Machine-learning estimates for materials that may not exist

crystal & symmetry & functional & cohesive energy per atom [eV atom⁻¹] \\
\hline
tetragonal B$_4$Co & I4$_1$/a, #88 & ML-r²SCAN & 5.90 \\
monoclinic CdPoSeZn & Pc, #7 & ML-r²SCAN & 2.32 \\
tetragonal B$_2$CaIrSi & I$\bar{4}$m2, #119 & ML-r²SCAN & 5.76 \\
orthorhombic Ga$_4$Ge$_3$Ni$_{11}$ & Cmmm, #65 & ML-r²SCAN & 4.39 \\
NaGaThCl6 & P42nm & ML-r2SCAN+rVV10 & 4.10 \\
triclinic F$_6$Ge$_6$NaOsRbSb & P$\bar{1}$, #2 & ML-r²SCAN & 4.08 \\
monoclinic Cl$_{12}$HIn$_3$Na$_3$Np & P2/m, #10 & ML-r2SCAN+rVV10 & 3.37 \\
CaAgSb & Pnma & ML-r²SCAN & 3.30 \\